At the ML model of the study of adsorption in HSE06+D4 (starting from r2SCAN's structures) level, the (21-31) surface of BaIrIn (space group P-62m) shows an adsorption energy ΔE_S calculated with HSE06+D4 of -2.5 eV.
At the ML-r2SCAN+rVV10 with HSE06 band edges level, Fm-3m PbSe (110) on a F-43m SiC (110) substrate shows a valence band step from SiC to PbSe of 1.1 eV.
According to ML-r2SCAN with HSE06's shift, amorphous Hf–Nb–O–N (34.5 at.% Hf, 1.8 at.% Nb, 43.9 at.% O and 19.7 at.% N) (remark: a learned potential made the glass; this method failed a lab check) has an estimated optical gap E_opt from Tauc extrapolation of 3.4 eV.
At the ML-HSE06 level, CaMgCoF6 (space group P-31c) shows an estimated band gap of 5.3 eV.